Machine-learning estimates, not calculations

P63/mmc BaAgSb(0001) on F-43m AlAs(111)A by surrogate r2SCAN+rVV10 -> work of separation 0.6 J/m²